Surrogate-model predictions

| Crystal | System | Theory | Remark | Result |
|---|---|---|---|---|
| β-Si3N4 | nearest-neighbour pair of one C atom in place of a host N atom and Nb at a site normally held by Si | ML-estimated HSE06 | shallow levels aren't counted | +2/+1 charge-state transition energy above the VBM 0.44 eV |
| alpha-Al2O3 | nearest-neighbor pair of interstitial Na and substitutional Sb on the Al sublattice | ML-estimated HSE06 | shallow levels aren't counted | +3/+1 level, VBM-referenced 4.06 eV |